Calculated results with some random noise added

At the approximate HSE06 level, the Mg–Sn complex (Mg$_\text{Hf}$–Sn$_\text{Hf}$) in monoclinic HfO$_2$ [#14] shows a complex binding energy for neutral pair from neutral constituents (isolated defects minus complex) of 0.26 eV.